Estimates for ideal, clean interfaces

* hexagonal Pt₂Si₃(10-10)/hexagonal YB₂(11-20) junction: ML-estimated r²SCAN+rVV10 work of separation per unit area 3.49 J/m²
* rhombohedral KLaS₂(10-14)/tetragonal Ba₂ZrO₄(001) junction: ML-estimated r²SCAN+rVV10 work of separation per unit area 1.12 J/m²
* cubic Ni(111)/orthorhombic Rb₂PtS₂(011) junction: ML-estimated r²SCAN+rVV10 (remark: this method failed a lab check: work of separation) work of separation per unit area 1.08 J/m²
* Al3Sc(111) on Sr2TiO4(001) (K2NiF4 structure): ML-estimated r²SCAN+rVV10 (remark: this method failed a lab check: a work of adhesion's change between two substrates) interface separation energy 0.99 J/m²
* cubic NbN(100)/orthorhombic BiTi₈O₇(010) junction: ML-estimated r²SCAN+rVV10 work of separation per unit area 2.05 J/m²
* cubic Nb₃Ge(100)/cubic PdGa(110) junction: ML-estimated r²SCAN+rVV10 work of separation per unit area 3.39 J/m²
* cubic Ag(111)/rhombohedral B₁₃C₂(0001) junction: ML-estimated r²SCAN+rVV10 work of separation per unit area 2.24 J/m²
* trigonal Ac₂O₃(0001)/orthorhombic Ag₂BaSnS₄(010) junction: ML-estimated r²SCAN+rVV10 work of separation per unit area 0.86 J/m²
* cubic RhSi(100)/cubic TiRu(100) junction: ML-estimated r²SCAN+rVV10 work of separation per unit area 4.27 J/m²
* cubic Pt(100)/orthorhombic Ta₃N₅(001) junction: ML-estimated r²SCAN+rVV10 (remark: this method failed a lab check: work of separation) work of separation per unit area 2.43 J/m²
* P6/mmm ThNi2(10-11) on P42/nmc Nb4O5(100): ML-estimated r²SCAN+rVV10 work of separation per unit area 3.02 J/m²
* orthorhombic Zr₃AlN(001)/tetragonal FePt(001) junction: ML-estimated r²SCAN+rVV10 work of separation per unit area 4.29 J/m²
* CuZn(110)–MgB₂(10−11) interface: ML-estimated r²SCAN+rVV10 (remark: this method has passed no lab check, and failed one on pairs that react) interface separation energy 2.42 J/m²
* P42/nmc HfO2(001) on Fm-3m Cs2SnCl6(100): ML-estimated r²SCAN+rVV10 work of separation per unit area 0.27 J/m²
* hexagonal CdS(10-10)/orthorhombic RuSb₂(101) junction: ML-estimated r²SCAN+rVV10 work of separation per unit area 1.01 J/m²
* orthorhombic YScO₃(110)/orthorhombic PtF₄(010) junction: ML-estimated r²SCAN+rVV10 work of separation per unit area 2.29 J/m²